Neither calculated nor measured, every value below is a machine-learned model's estimate of what the named method would find. Some random noise has been added.

Entry for substitutional Zn on the Si site sitting between the ZrC film and the Si(110) surface (remark: an idealized interface): surrogate DFT-r2SCAN segregation energy (final minus initial energy as the dopant leaves the semiconductor interior for the best interface site) = about -1.5 eV.
Going by surrogate DFT-r2SCAN, the interface segregation energy (referenced to the dopant inside the semiconductor, negative if the best interface site attracts it) for the TaNi3/Si(001) heterointerface hosting substitutional Al on the Si site (remark: an idealized interface) should be about -1.04 eV.
The short answer is that the surrogate DFT-r2SCAN energy of segregation (dopant at the optimal interface site minus dopant in the semiconductor) for a single Mg atom replacing Ge at the junction of Sr and Ge(111) (remark: an idealized interface) is -0.4 eV.
Estimated segregation energy (dopant energy at the best interface site minus that inside the semiconductor) for an interstitial Nb atom at an interface site in the amorphous Hf2La2O7/Si(001) stack (remark: an idealized interface; a learned potential made the glass) (surrogate DFT-r2SCAN): -0.3 eV.
The interfacial segregation energy (energy at the preferred interface site, taking the semiconductor interior as zero) obtained with surrogate DFT-r2SCAN for a single Al interstitial at the buried interface of HfGe-covered Si(110) (remark: an idealized interface) is -2.35 eV.
The surrogate DFT-r2SCAN functional places the interfacial segregation energy for substitutional P at the plane of contact between Sr and Si(111) (remark: an idealized interface) at -1.2 eV.
For Te occupying one Si site where Zr5Ge3 meets Si(001) (remark: an idealized interface), we find the surrogate DFT-r2SCAN segregation energy (minimum dopant energy over interface sites minus its energy within the semiconductor) to be -2.91 eV.
For the minimum segregation energy (interface minus semiconductor interior, at the most favourable site) for Mg on the Si sublattice at the Si(111) face beneath a layer of CoSi2 (remark: an idealized interface), the surrogate DFT-r2SCAN value is -2.6 eV.
Modelling In on the Ge sublattice at the boundary between Ge(110) and a film of TiN (remark: an idealized interface) with surrogate DFT-r2SCAN, one finds that the solute segregation energy (energy with the dopant at its preferred interface site less that with it in the semiconductor) is -1.21 eV.
Surrogate DFT-r2SCAN puts the best-site segregation energy for the Sn-on-Si substitution at the boundary between Si(111) and a film of ScPd3 (remark: an idealized interface) at -0.64 eV.
What does surrogate DFT-r2SCAN give for the interfacial dopant segregation energy of the Cr interstitial placed at the amorphous SiO1.22N0.52-on-Si(001) interface (remark: an idealized interface; a learned potential made the glass)? -0.02 eV.
Note on substitutional S where Yb meets Si(110) (remark: an idealized interface): dopant segregation energy (positive if the dopant prefers the semiconductor interior to every interface site) with surrogate DFT-r2SCAN is -2.9 eV.
The interface segregation energy for substitutional Mg on the Si site in the interfacial region of ZrVSi (relaxed from COD 9008332)/Si(001) (remark: an idealized interface), according to surrogate DFT-r2SCAN, is -1.90 eV.
The surrogate DFT-r2SCAN number for the interfacial segregation energy of Te substituting for Si placed at the NiGa-on-SiGe(001) interface (remark: an idealized interface) is -1.6 eV.
